compound	space group	theory	cohesive energy with spin-orbit coupling [eV/atom]
scandium titanium protactinium oxide (ScTiPaO₆)	P4₂nm	ML-r2SCAN	7.15